Surrogate-model predictions for possibly hypothetical materials (not first-principles results)

Calculations on amorphous Ga5Ge95 with ML-r2SCAN+rVV10 (remark: a learned potential made the glass) yield a mass density of 5.38 g/cc.
Calculations on alpha-Sn2Hg3K2S8 with ML-G0W0 with spin-orbit coupling yield a predicted bandgap of 2.77 eV.
Calculations on LaMg2MnP3 (P63/mmc) with ML-HSE06 yield an E_form of -1.00 eV atom⁻¹.
Calculations on glassy Hf0.5Y0.33Zr0.17O0.81N0.69 with ML-r2SCAN+rVV10 (remark: a learned potential made the glass) yield an E_form of -2.80 eV atom⁻¹.
Calculations on the (111) Ag3Np surface (Pm-3m, No. 221) with ML-r²SCAN yield an Ead of S using r²SCAN of -2.26 eV.
With ML-HSE06, we obtain for LiAlSe2O8 (C2, No. 5) a predicted bandgap of 6.02 eV.
Calculations on double-layer InBr3 with ML-r2SCAN+rVV10 (remark: this method failed a lab check) yield an energy per unit area required to separate the layers of 0.176 J m-2.
With ML-r2SCAN+rVV10 with HSE06 band edges, we obtain for Fd-3m Si(100) on I-4 Cu2ZnSnS4(100), fit 2 a ΔEv (Si relative to Cu2ZnSnS4) of 0.39 eV.
Calculations on the Si0.6875Ge0.3125/GaAs0.4375Sb0.5625 interface, strained to InP (001) with ML-HSE06 + spin-orbit coupling (remark: this method failed a lab check) yield a ΔEv (Si0.6875Ge0.3125 relative to GaAs0.4375Sb0.5625) of -0.17 eV.
With ML-PBEsol, we obtain for Ga3MnSr (I-4m2, No. 119) an E_form of -0.26 eV atom⁻¹.
Calculations on the (211) SnAs7 surface (P-43m, No. 215) with ML-r2SCAN+rVV10 yield a surface energy σ of 0.38 J m-2.
Calculations on Hf5Si3 on Si(001), with segregated Ge with ML-r²SCAN yield an interfacial energy per unit area (γ_int) of 1.02 J m-2.
With ML-r2SCAN+rVV10 with HSE06 band edges, we obtain for Al(111) on a BaO-terminated BaSnO3(001) substrate an n-type Schottky barrier height of -0.69 eV.
With ML-HSE06, we obtain for HfBeN2 (P3m1, No. 156) an electronic dielectric constant of 6.43.
With ML-r2SCAN+rVV10, we obtain for glassy Al2O3–La2O3–HfO2–ZrO2 (24.4 mol% Al2O3, 23.7 mol% La2O3, 38.5 mol% HfO2, 13.3 mol% ZrO2) (remark: a learned potential made the glass) a tensile modulus of 113 GPa.
Calculations on the β-Al1.25Ga0.75O3/β-Al0.5Ga1.5O3 interface, strained to β-Al1.5In0.25Ga0.25O3 (001) with an ML model of a dielectric-dependent hybrid + spin-orbit coupling (remark: this method failed a lab check) yield a ΔEv (β-Al1.25Ga0.75O3 relative to β-Al0.5Ga1.5O3) of -0.21 eV.